Estimates, from a fitted model

Columns: ML-estimated band gap [electron volts]; ML-estimated bulk modulus B [GPa]; ML-estimated atomic volume [Å³]
N2SeS2F2: 2.80 12 18.20
Ba$_{0.04}$Sr$_{0.96}$LaFeO$_4$: 2.41 130 13.71
La$_2$SiPb$_{0.8}$Hg$_{0.2}$Se$_6$: 1.69 49 26.6
LiNdGeS4: 3.04 45 22.0
Tl2As5S13Ag9: 1.88 30 22.1
Sr3S3ClO8: 5.40 53 15.79
Ba$_{0.2}$Y$_{1.8}$O$_3$ (barium yttrium oxide): 5.84 140 14.72
Cu$_{0.96}$Tl$_{0.04}$SiAsS: 1.93 80 19.18
BaLi2SiSe4: 3.21 38 24.9
CsSmSnSe4 (P212121): 1.96 19 32.9
RbDyTe$_2$ (rubidium dysprosium telluride): 2.29 30 36.8
Mg$_{1.5}$Te$_{0.5}$Sn: 0.61 39 27.6
ZnTe$_{0.4}$O$_{0.6}$: 1.51 80 17.54
Ca$_{0.85}$Ba$_{0.15}$Ta$_2$O$_6$ (calcium barium tantalum oxide): 3.87 150 12.68
Gd$_3$Mg$_{0.5}$Si$_{0.9}$Ge$_{0.1}$S$_7$ (#173): 2.80 71 21.3
Ag$_2$Ba$_2$CoO$_2$S$_2$: 1.70 65 18.77
Tl0.04Li0.96SnAsS5: 2.19 23 23.4
Co$_2$O$_8$P$_2$Pt: 2.98 79 12.08
Br$_3$I$_3$Rb$_2$Sn: 1.62 12 38.9
LiAg$_3$ZrSe$_4$ (lithium silver zirconium selenide): 1.91 37 24.5
BaLi$_2$S$_4$Si: 4.22 45 21.6
Cs$_2$SnI$_{5.1}$Br$_{0.9}$: 1.33 11 43.3
TeV$_{0.06}$Ti$_{0.94}$O$_5$: 3.17 100 12.38
F$_2$Gd$_2$Ge: 0.91 76 19.30
Fe$_{0.64}$Cu$_{1.36}$O$_3$ (iron copper oxide): 0.90 130 10.29
RbErZnTe$_3$ (rubidium erbium zinc telluride): 1.76 23 33.7
Ag2In2GeTe6: 0.86 29 31.3
Y$_2$Se$_3$ (yttrium selenide): 2.22 55 27.8
F$_4$KOP: 8.39 17 15.07
Si0.084Ge0.891Sn0.0225Zn0.0025: 0.70 75 22.7
Na$_{0.2}$Li$_{1.8}$SO$_4$: 7.93 42 11.61
CsPbF1.3Cl1.7 (Pnma): 3.67 23 28.9